Estimated by a model fitted to DFT

{"compound": "In0.5Ga0.5As, with In and Ga in alternate (001) planes (the real alloy is mostly random)", "system": "chlorine atom occupying an arsenic site paired with nickel at an indium site", "method": "ML-estimated HSE06", "binding energy (positive if they attract) (Cl_As(+2) + Ni_In(-1) → Cl_As–Ni_In(+1)) [eV]": 0.89}
{"compound": "4H-SiC", "system": "As on C's site next to interstitial Si", "method": "surrogate HSE06", "remark": "shallow levels aren't counted", "(+1/0) level measured from the valence band maximum [eV]": 2.44}